Estimated by a model fitted to DFT

Pd(001) on CaSnO3(001) (orthorhombic perovskite structure)
functional: ML-estimated r²SCAN+rVV10
remark: this method failed a lab check: a work of adhesion's change between two substrates
work of separation: 1.59 J/m2

R-3m NaTmS2(10-14) on I-42d CuGaS2(110)
functional: ML-estimated r²SCAN+rVV10
work of separation: 0.69 J/m2

P-6m2 MoP(10-11) on Cmcm NbB(010)
functional: ML-estimated r²SCAN+rVV10
work of separation: 4.4 J/m2

cubic Co2MnSi(111) grown on orthorhombic nickel germanide (101)
functional: ML-estimated r²SCAN+rVV10
work of separation: 4.03 J/m2